Please note that all values here are machine-learned estimates of the indicated method's results, not actual calculations or measurements. Some random noise has been added.

The surrogate r2SCAN+rVV10 result for the relaxed separation energy per unit area of a layer of Ba(110) on a substrate of Sc2O3(110) (bixbyite structure) with S at an areal density of 2.9 nm^-2 sandwiched between them (remark: this method failed a lab check: a work of adhesion's change between two substrates) is about 1.1 J/m2.
The surrogate r2SCAN value of the relaxed work of separation (impurity left on the energetically preferred surface) for the TiN(001)/PtSi(011) (MnP structure) boundary decorated with a sheet density of 1.0e15 S atoms per cm² (remark: not checked against measurements) is 1.0 J/m2.
The surrogate r2SCAN+rVV10 number for the work of separation after relaxation of Bi(0001)/CoSi2(111) (fluorite structure) with O at an areal density of 8.2 nm^-2 between film and substrate (remark: this method has passed no lab check, and failed one on pairs that react) is 0.4 J/m2.
In the surrogate r2SCAN description of the In(101)/fluorite-type CoSi2(110) interface with 9.0 atoms of S per square nanometre (remark: not checked against measurements), the impurity-modified work of separation is 0.73 J/m².
The predicted relaxed adhesion energy (work per area to split the interface, minimized over which surface keeps the impurity) for an overlayer of Pt3Sn(111) on CaF2(111) (fluorite structure) with H at 12.4 atoms per nm² at the buried interface (remark: this method failed a lab check: a work of adhesion's change between two substrates), using surrogate r2SCAN+rVV10, is about 0.4 J/m².
The surrogate r2SCAN+rVV10 value of the work of separation after relaxation for Ir(001) deposited over C at 0.93 monolayer coverage on Al2O3(0001) (corundum structure) (remark: this method failed a lab check: a work of adhesion's change between two substrates) is 1.1 J/m2.
If you need the relaxed film-substrate work of separation for AgMg(110) deposited over S impurities at 8.1e14 cm⁻² on GaN(10-10) (wurtzite structure) (remark: this method failed its lab check), surrogate r2SCAN+rVV10 gives 0.8 J/m².
